Estimates for ideal, clean interfaces

At the ML-r2SCAN+rVV10 level, tantalum triselenide (101̄) on top of Hf₅Ge₃(0001) shows a work of separation of 2.5 J/m². According to ML-r2SCAN+rVV10, AlB2-type yttrium disilicide (101̄0) on top of rubidium hexachlorostannate (110) (remark: this method failed a lab check: work of separation) has a work of separation of 0.3 J/m².